Surrogate-model predictions

Crystal  Symmetry  System  Theory  Energy barrier for diffusion (excluding formation) [eV]
Al2O3  R-3c  Ta migration by the vacancy mechanism, corundum, on Al's site, paired with a vacancy of Al, charge -1  estimated r2SCAN  2.74